# Estimates from a network trained on simulations for materials that may not exist (not first-principles results)

When amorphous Zn35Al34Ga31 oxide is calculated with ML-r²SCAN+rVV10 (remark: a learned potential made the glass), the density ρ is 4.5 g cm⁻³.

We ran ML-r²SCAN+rVV10 on melt-quenched amorphous lithium aluminum boron oxide (Li0.55Al0.39B0.06O0.95) (remark: a learned potential made the glass) and found that its density ρ is 2.5 g cm⁻³.

We ran ML-r²SCAN+rVV10 on melt-quenched amorphous silicon phosphorus lanthanum oxide (Si0.74P0.16La0.1O2.03) (remark: a learned potential made the glass) and found that its density ρ is 2.7 g cm⁻³.

We ran ML-r²SCAN+rVV10 on amorphous Ta56Pb39Nb5 oxide (remark: a learned potential made the glass) and found that its density ρ is 7.8 g cm⁻³.

When amorphous Al72B23Hf5 oxide is calculated with ML-r²SCAN+rVV10 (remark: a learned potential made the glass), the density ρ is 3.4 g cm⁻³.

We ran ML-r2SCAN on a-Co-Fe-Si-Ti (27 at.% Fe, 20 at.% Si and 17 at.% Ti, balance Co) (remark: a learned potential made the glass) and found that its density ρ is 6.8 g cm⁻³.

When melt-quenched amorphous S-Ge-Nb (35 at.% Ge and 7 at.% Nb, balance S) is calculated with ML-r²SCAN+rVV10 (remark: a learned potential made the glass), the density ρ is 3.2 g cm⁻³.

We ran ML-r²SCAN+rVV10 on melt-quenched amorphous silicon magnesium aluminum boron oxide (Si0.46Mg0.33Al0.17B0.04O1.565) (remark: a learned potential made the glass) and found that its density ρ is 2.7 g cm⁻³.

When amorphous Si77Co23 oxynitride with 29% N is calculated with ML-r²SCAN+rVV10 (remark: a learned potential made the glass), the density ρ is 3.0 g cm⁻³.

We ran ML-r²SCAN+rVV10 on melt-quenched amorphous Se-Ge-Si (20 at.% Ge and 18 at.% Si, balance Se) (remark: a learned potential made the glass) and found that its density ρ is 3.8 g cm⁻³.

When melt-quenched amorphous Se-P-S (24 at.% P and 22 at.% S, balance Se) is calculated with ML-r²SCAN+rVV10 (remark: a learned potential made the glass), the density ρ is 3.4 g cm⁻³.

When melt-quenched amorphous Hf21.9P8.1Ba8.1Zr2.4O24.4N35.1 is calculated with ML-r²SCAN+rVV10 (remark: a learned potential made the glass), the density ρ is 7.2 g cm⁻³.

When melt-quenched amorphous Ba-Ge-O (cation ratio Ba:Ge = 78:22) is calculated with ML-r²SCAN+rVV10 (remark: a learned potential made the glass), the density ρ is 5.4 g cm⁻³.

We ran ML-r2SCAN on a-Fe-B-Nb-Ge (23 at.% B, 7 at.% Nb and 4 at.% Ge, balance Fe) (remark: a learned potential made the glass) and found that its density ρ is 7.4 g cm⁻³.

We ran ML-r²SCAN+rVV10 on amorphous Hf50Mg34W16 oxide (remark: a learned potential made the glass) and found that its density ρ is 7.3 g cm⁻³.

When glassy Zn16.7Sn14.8Zr7.4O61.1 is calculated with ML-r²SCAN+rVV10 (remark: a learned potential made the glass), the density ρ is 6.0 g cm⁻³.

We ran ML-r²SCAN+rVV10 on melt-quenched amorphous hafnium aluminum lithium oxide (Hf0.45Al0.34Li0.21O1.515) (remark: a learned potential made the glass) and found that its density ρ is 6.5 g cm⁻³.

When melt-quenched amorphous Se-Te-Si (37 at.% Te and 14 at.% Si, balance Se) is calculated with ML-r²SCAN+rVV10 (remark: a learned potential made the glass), the density ρ is 4.5 g cm⁻³.

We ran ML-r²SCAN+rVV10 on melt-quenched amorphous silicon aluminum titanium oxide (Si0.46Al0.41Ti0.13O1.795) (remark: a learned potential made the glass) and found that its density ρ is 2.7 g cm⁻³.

We ran ML-r²SCAN+rVV10 on amorphous Cu50Nb43Si7 oxide (remark: a learned potential made the glass) and found that its density ρ is 4.8 g cm⁻³.

We ran ML-r²SCAN+rVV10 on amorphous B71Mg24Si5 oxide (remark: a learned potential made the glass) and found that its density ρ is 2.2 g cm⁻³.

We ran ML-r2SCAN on melt-quenched amorphous B-Ni-Fe (31 at.% Ni and 27 at.% Fe, balance B) (remark: a learned potential made the glass) and found that its density ρ is 7.2 g cm⁻³.

When melt-quenched amorphous Te-Sb (8 at.% Sb, balance Te) is calculated with ML-r²SCAN+rVV10 (remark: a learned potential made the glass), the density ρ is 5.8 g cm⁻³.

We ran ML-r²SCAN+rVV10 on amorphous W53Sn47 oxide (remark: a learned potential made the glass) and found that its density ρ is 6.1 g cm⁻³.